Estimates for ideal, clean interfaces

Calculations on Cr2AlC(10-10) [P6_3/mmc]/ZnCN2(110) [I-42d] with ML-predicted r2SCAN+rVV10 (remark: this method failed a lab check: work of separation) yield a work of separation of 0.99 J/m².
Calculations on Fm-3m Rh(111) on C2/m Ca3V2O8(100) with ML-predicted r2SCAN+rVV10 (remark: this method failed a lab check: work of separation) yield a work of separation of 1.08 J/m².
With ML-predicted r2SCAN+rVV10, we obtain for Co2B(101) [I4/mcm]/SrSn(001) [Cmcm] a work of separation of 2.06 J/m².
Calculations on V3Si(100) [Pm-3n]/HfTe2(0001) [P-3m1] with ML-predicted r2SCAN+rVV10 yield a work of separation of 1.48 J/m².
Calculations on Ce(001) deposited on SiC(11−20) (4H structure) with ML-predicted r2SCAN+rVV10 (remark: this method failed its lab check) yield a work of separation of 3.23 J/m².
Calculations on ZrGe2(001) [Cmcm]/ScS(100) [Fm-3m] with ML-predicted r2SCAN+rVV10 yield a work of separation of 1.46 J/m².
Calculations on TaN(11-20) [P-6m2]/TiO2(110) [P4_2/mnm] with ML-predicted r2SCAN+rVV10 (remark: this method failed a lab check: work of separation) yield a work of separation of 2.32 J/m².
With ML-predicted r2SCAN+rVV10, we obtain for Fm-3m K2O(110) on P-4m2 CdZnTe2(100) [zincblende (110)] a work of separation of 1 J/m².
With ML-predicted r2SCAN+rVV10, we obtain for Co(100) [Fm-3m]/CoGa3(001) [P4_2/mnm] a work of separation of 3.37 J/m².
With ML-predicted r2SCAN+rVV10, we obtain for Zr5Te4(110) [I4/m]/BaTe3(001) [P-42_1m] (remark: this method failed a lab check: work of separation) a work of separation of 0.78 J/m².
Calculations on La(001) deposited on Ta-terminated TaN(10−12) (tungsten carbide structure) with ML-predicted r2SCAN+rVV10 (remark: this method has passed no lab check, and failed one on pairs that react) yield a work of separation of 2.71 J/m².
Calculations on ZnSe(110) [F-43m]/ZnGa2Te4(100) [I-4] with ML-predicted r2SCAN+rVV10 yield a work of separation of 0.17 J/m².